Within ML-DFT-r2SCAN, V3S4 (R-3) is found to have a gravimetric heat capacity at constant volume (298 K) of 0.548 kJ/(kg K).
Within ML-DFT-r2SCAN, BaSr4Ca5 (P4/mmm) is found to have an elastic modulus c66 of 10.9 GPa.
Within ML-r2SCAN+U, CoBiO3 (R-3) is found to have an elastic modulus c33 of 53 GPa.
ScMgY (P-62m) was studied in ML-DFT-r2SCAN, where its Re(ε) at 633 nm equals -6.1.
Within ML-DFT-r2SCAN, CsTaCrO6 (P-1) is found to have an average volume per atom of 18.0 Å3/atom.
Within ML-DFT-r2SCAN, Nb4MnNi5 (P21/m) is found to have a √⟨v_F²⟩ of 2.42 ×10⁵ m/s.
Within ML-r2SCAN+rVV10 shifted to the HSE06 gap, Ba3SiSe5 (Pnma) is found to have an index of refraction for c-polarized light (589 nm) of 2.46.
Within ML-r2SCAN+U, Mg4CoMn2O9 (P1) is found to have a relative change in magnetic moment per unit volumetric strain, (dM/M)/(dV/V) of 0.27.
Within ML-DFT-HSE06, Sc3Al6Ge3N13 (P-62c) is found to have a predicted min. direct gap of 3.44 eV.
Sr2In3P (Pmm2) was studied in ML-DFT-r2SCAN, where its reflectance at 550 nm equals 45.8 %.
SrNb4CuIn2 (P-4m2) was studied in ML-DFT-r2SCAN, where its elastic modulus c11 equals 143 GPa.
Within ML-DFT-r2SCAN, GeK2IrS8 (Cmmm) is found to have a predicted dE_g/d ln V of 0.67 eV.
SrCeMnCaO6 (P1) was studied in ML-r2SCAN+U, where its θCW equals -10 K.
Sr3Sc(BO3)3 (R-3) (T = 300 K) was studied in ML-DFT-r2SCAN, where its lattice thermal conductivity along the c axis equals 2.20 W m-1 K-1.
Within ML-r2SCAN+rVV10, cubic zinc selenide (110) on a cubic carbon(110) substrate is found to have an interface dipole of -1.09 eV.
K2HgI (Cmcm) was studied in ML-r2SCAN+rVV10, where its electronic DOS g(EF) equals 0.345 per eV per atom.